K8BaSr3Fe24As24 (C2/m) by ML-r²SCAN => predicted band gap 0.00 eV
Sc3Zr3CuTe2 (P-62m) by ML-r²SCAN => predicted band gap 0.00 eV
Hf2Ga6Sb (P2_12_12) by ML-r²SCAN => predicted band gap 0.00 eV
Zr12TiZn10Rh (P-6c2) by ML-r²SCAN => predicted band gap 0.00 eV
BaYAuTe3 (P2_1/m) by ML-r2SCAN+rVV10 => predicted band gap 0.53 eV
ZrNb2GaSb3Pt6 (R3m) by ML-r²SCAN => predicted band gap 0.58 eV
Zr4Fe3Ge4Mo (P2/c) by ML-r²SCAN => predicted band gap 0.00 eV
Fe3Ni12Zn (P4/mmm) by ML-r²SCAN => predicted band gap 0.00 eV